# Neural-network predictions for known or invented materials (not simulated directly)

K2Mg6CuAgBi4 (P2_1, #4); ML-r2SCAN+rVV10; bulk modulus K: 30.5 GPa